| Formula | Theory | Remark | Electron barrier from the first layer into the second [eV] |
|---|---|---|---|
| ZnS0.625Te0.375/Hg0.4375Zn0.5625S0.4375Se0.4375Te0.125 on GaAs(001) | ML-HSE06 + SOC | this method failed a lab check | -1.1 |
| junction between Cd0.1875Zn0.8125S and ZnS, pseudomorphic on Zn0.9375Cd0.0625S(110) | ML-HSE06 + SOC | this method failed a lab check | 0.2 |
| junction between Ge0.4375Si0.5625 and Si0.75Ge0.21875Sn0.03125, pseudomorphic on Ge0.9Sn0.1(001) | ML-HSE06 + SOC | this method failed a lab check | -0.1 |
| junction between Ga0.5In0.5As and Ga0.1875Al0.8125P, pseudomorphic on InP(001) | ML-HSE06 + SOC | this method failed a lab check | 0.3 |
| junction between InP and Mg0.3125Cd0.6875S, pseudomorphic on GaAs0.5625Sb0.4375(001) | ML-HSE06 + SOC | this method failed a lab check | 0.1 |
| junction between GaAs and MgSe0.125S0.875, pseudomorphic on GaAs(001) | ML-HSE06 + SOC | this method failed a lab check | 0.5 |
| junction between Al0.8125In0.1875As and Al0.75In0.25P, pseudomorphic on GaAs(001) | ML-HSE06 + SOC | this method failed a lab check | -0.3 |
| junction between Al0.5Ga0.5As0.3125Sb0.6875 and Ga0.8125In0.1875P, pseudomorphic on AlAs0.75Sb0.25(001) | ML-HSE06 + SOC | this method failed a lab check | -0.3 |
| AlAs0.3125P0.6875/Hg0.375Zn0.25Cd0.375S0.75Te0.25 on InP(001) | ML-HSE06 + SOC | this method failed a lab check | -0.6 |
| In0.0625Al0.9375As0.3125Sb0.6875/Hg0.5625Cd0.4375S on GaSb(110) | ML-HSE06 + SOC | this method failed a lab check | -1.6 |
| InAs0.9375Sb0.0625/In0.75Al0.25As0.5Sb0.5 on AlSb(110) | ML-HSE06 + SOC | this method failed a lab check | 0.6 |
| junction between In0.0625Ga0.9375As0.875Sb0.125 and Al0.25In0.75P, pseudomorphic on GaAs(001) | ML-HSE06 + SOC | this method failed a lab check | 0.3 |
| InP0.6875Sb0.3125/Zn0.3125Cd0.6875Se on InP(001) | ML-HSE06 + SOC | this method failed a lab check | -0.1 |
| Al0.1875Ga0.8125N/ZnO on In0.125Ga0.875N(0001) | ML-HSE06 + SOC | this method failed a lab check | -0.6 |
| junction between InP0.875As0.125 and In0.4375Al0.5Ga0.0625As, pseudomorphic on InAs(001) | ML-HSE06 + SOC | this method failed a lab check | 0.2 |
| junction between InAs and Al0.625In0.375As, pseudomorphic on AlSb(001) | ML-HSE06 + SOC | this method failed a lab check | 0.8 |